Please note that all values here are machine-learned estimates of the indicated method's results, not actual calculations or measurements. Some random noise has been added.

Applied to one Au atom in an interstitial position directly beside one B atom in place of a host Si atom in SiGe, ordered as zinc blende (the real alloy is random), estimated HSE06 gives the pair dissociation energy (energy needed to split the neutral pair into isolated neutral defects) as 0.6 eV.
The estimated HSE06 result for the interstitial-to-cluster binding energy of Co at an interstitial site bound to a vacant site bordered by two Bi in substitutional positions in Ge (remark: all defects neutral) is 2.29 eV.
Estimated HSE06 binding energy (drop in energy from two distant neutral defects to one neutral pair) for a complex of interstitial Au and the Li_Ge substitutional defect at nearest-neighbour separation in SiGe, ordered as zinc blende (the real alloy is random): about 3.64 eV.
Turning to a defect pair in SiGe, ordered as zinc blende (the real alloy is random) with the Hf interstitial next to substitutional Ga on the Si site (remark: all defects neutral), the estimated HSE06 pairwise binding energy amounts to about 1.7 eV.
In this work, the interstitial detachment energy (cost of moving the added interstitial far from the cluster, all species neutral) for an interstitial Mn atom attached to a vacancy decorated with one Se on adjacent substitutional sites in silicon at the estimated HSE06 level is 2.6 eV.
With exchange and correlation described by estimated HSE06, the capture energy (drop in energy on adding one neutral interstitial to the neutral cluster) for an extra Ti atom between lattice sites added to a monovacancy with four N substituted in its first shell in germanium is 3.10 eV.
For an interstitial Cu atom bound to a vacancy whose nearest neighbours include one Be in Ge, estimated HSE06 gives the interstitial detachment energy (cost of moving the added interstitial far from the cluster, all species neutral) as 3.3 eV.
For substitutional N on the Ge site directly beside an extra H atom between lattice sites in SiGe, ordered as zinc blende (the real alloy is random), the defect binding energy (pair and separate parts all uncharged, positive means bound) at the estimated HSE06 level of theory is about 2.2 eV.
